# Predictions of a model fitted to DFT (not calculations)

Calculations on Ag2ZnSiSe4 [I-4, tetragonal] with ML-DD-r²SCANH with spin-orbit coupling yield an excess of the least direct gap over the band gap by DD-r2SCANH of 0.008 eV.
With ML-r²SCAN, we obtain for CuAs3O12 [R3c, rhombohedral] a vibrational free energy (298 K) of 49 meV/atom.